{"formula": "Fm-3m BaO(100) on F-43m CdTe(100)", "xc": "ML-r²SCAN+rVV10 with HSE06 band edges", "valence offset (film less substrate) [eV]": -0.96}
{"formula": "Pd2Mg", "sg": "Pnma", "case": "(112) surface", "xc": "ML-DFT (r2SCAN)", "work function [eV]": 4.39}